Estimated by a model fitted to DFT

formula & space group & system & functional & remark & result \\
\hline
α-Al2O3 & - & nearest-neighbor pair of an O interstitial and the Al vacancy & surrogate HSE06 & - & complex binding energy for total charge -1 2.64 eV \\
GaP & - & Y replacing Ga complexed with interstitial vanadium & ML-estimated HSE06 hybrid DFT & - & pairing energy for ($\mathrm{Y_{Ga}}$–$\mathrm{vanadium_{i}}$)$^{2+}$ from $\mathrm{Y_{Ga}}^{0}$ + $\mathrm{vanadium_{i}}^{2+}$ (positive = bound) 0.26 eV \\
monoclinic ZrO2 & - & complex of Re replacing a Zr atom and a Ni_i interstitial & ML-estimated HSE06 & shallow levels aren't counted & position of the +4/+3 level above the VBM 1.78 eV \\
zinc-blende GaSb & F-43m & Ag_Ga-Li_i complex & surrogate HSE06 & shallow levels aren't counted & transition level above valence band (0/-1) 0.06 eV \\
sphalerite ZnTe & - & Ga replacing a Zn atom next to a missing Te atom & ML-estimated HSE06 & shallow levels aren't counted & transition level above valence band (+1/-1) 2 eV \\
3C-SiC & - & O-on-C substitution immediately neighbouring Bi at a site normally held by Si & estimated HSE06 & shallow levels aren't counted & +3/+2 thermodynamic level below the CBM 1.69 eV \\
HfZrO4 & Pc & first-neighbour pair formed by the Mn interstitial and a single H interstitial, an ordered alloy & ML-estimated HSE06 & - & equilibrium binding energy at the conduction band's bottom 0.21 eV \\
Ge & Fd-3m & Cu substituting Ge and migrating via a Ge vacancy in charge state -1, diamond-cubic & surrogate r2SCAN & - & hopping barrier for long-range diffusion 0.9 eV \\
bixbyite In2O3 & - & complex of Be replacing an In atom and a Ge_In substitution & surrogate HSE06 & - & pair binding energy for a Fermi level at the host's own trapped hole's level -0.49 eV \\
monoclinic HfO2 & - & La on the Hf site paired with a Be atom at an interstitial site & ML-HSE06 & shallow levels aren't counted & transition level above valence band (+2/+1) 0.33 eV \\
bulk hexagonal BN & - & one F atom in an interstitial position next to P occupying one B site & surrogate HSE06 & shallow levels aren't counted & transition level above valence band (+1/-1) 4 eV \\
rutile SnO2 & - & Ge_Sn-Mg_Sn pair & ML-predicted HSE06 & - & equilibrium binding energy at mid-gap 0.16 eV \\
β-Ga2O3 & - & Al_Ga substitutional defect directly beside Na substituting for Ga & ML-HSE06 & - & binding energy (positive if they attract) (Al_Ga(0) + Na_Ga(-1) → Al_Ga–Na_Ga(-1)) 0.08 eV \\
hexagonal La2O3 & - & As on La's site next to Y on La's site & ML-estimated HSE06 & - & binding energy (positive if they attract) (As_La(0) + Y_La(0) → As_La–Y_La(0)) 0.16 eV \\
zinc-blende AlAs & - & nearest-neighbor pair of substitutional Nb on the Al sublattice and a C_Al substitution & estimated HSE06 & - & reaction energy gain for C_Al(+1) + Nb_Al(0) → C_Al–Nb_Al(+1) 0.37 eV \\
β-Si3N4 & - & substitutional As on the Si sublattice next to interstitial O & ML-HSE06 & shallow levels aren't counted & transition level above valence band (0/-1) 1.53 eV \\
crystalline InGaZnO4, with Ga and Zn ordered in rows & - & Be in place of one In atom paired with a N atom occupying an O site & ML-HSE06 & shallow levels aren't counted & charge transition level (+4/+3) below the conduction band minimum 2.1 eV \\
Si2N2O & - & Ga in interstitial configuration [+3], orthorhombic & ML-estimated r2SCAN & - & migration barrier 0.79 eV \\
wurtzite GaN & P63mc & interstitial Li atom adjacent to the C interstitial & ML-estimated HSE06 & shallow levels aren't counted & thermodynamic +3/+2 level above the valence band 0.63 eV \\
SiO2 & P3221 & Ga on interstitial sites carrying total charge +3, α-quartz & estimated r2SCAN & - & migration barrier 0.18 eV \\
zinc-blende ZnSe & - & nearest-neighbor pair of interstitial Mn and interstitial Li & ML-HSE06 & shallow levels aren't counted & transition level above valence band (+3/+2) 0.24 eV \\
cubic BAs & F-43m & complex of nitrogen on the arsenic site and nitrogen on the arsenic site & ML-HSE06 & - & complex binding energy for total charge 0 0.04 eV \\
MgO & Fm-3m & Mn on Mg's site next to Se on O's site & ML-HSE06 & shallow levels aren't counted & transition level for +1/0 relative to the VBM 2.73 eV \\
cubic GaAs & - & nearest-neighbor pair of a Cl atom occupying an As site and Ca replacing a Ga atom & ML-HSE06 & - & binding energy when E_F lies at the valence band's top 1.29 eV \\